formula; symmetry; case; method; remark; result
Co2CuGe3 (cobalt copper germanide); P6_3/mmc, hexagonal; (10-11)-oriented surface; ML-r2SCAN; -; surface energy σ 1.31 J m⁻²
AgCaInSe3; Cm; -; ML-HSE06 with spin-orbit coupling where it matters, averaged at 300 K, over all directions; -; average hole effective mass (HSE06) 0.70 m0
intermetallic Li4La4Mg3Au3; P2_1, monoclinic; -; ML-HSE06; -; estimated band gap 0.00 eV
Nb-W-La-Ti-O glass (cation ratio Nb:W:La:Ti = 46:25:16:13); -; -; ML-r2SCAN with HSE06's shift; "a learned potential made the glass; this method failed a lab check"; estimated optical band gap (Tauc) 4.17 eV